Estimates, from a fitted model

# ML-estimated forbidden gap [electronvolts]; ML-estimated dielectric constant
ZnSb$_{1.88}$S$_{0.12}$O$_{6}$: 3.45 12.2
Ba$_{2}$As$_{1.29}$Sb$_{0.71}$S$_{5}$: 1.90 17.0
Li$_{2}$ZnSnSe$_{3.92}$O$_{0.08}$: 1.91 8.7
Pb0.03Ba0.97HBr: 3.49 9.8
Ba$_{2}$Ni(GaO$_{3}$)$_{2}$: 3.33 13.0
Sr$_{3}$N$_{0.92}$O$_{0.06}$As$_{0.04}$Sb$_{0.96}$ (space group No. 221): 1.12 25.6
Rb$_{2}$MgGa$_{2}$MoS$_{8}$: 2.35 8.3
Tl$_{4}$CuBr$_{6}$: 1.78 16.2
NdLaWS$_{6}$: 1.71 19.2
NdZn0.6Mn0.4AsO: 0.93 23.3
Ba$_{3}$ClCrS$_{4}$: 1.68 11.6
RbTa3(SeO6)2: 3.93 30.8
Sm0.85La0.15N: 1.27 58
CsPr$_{1.95}$Gd$_{0.05}$CuS$_{4}$ (space group No. 63): 1.86 13.7
Mn(ClO$_{3}$)$_{2}$: 3.44 5.7
Al$_{0.7}$In$_{0.3}$PS$_{4}$: 3.18 7.1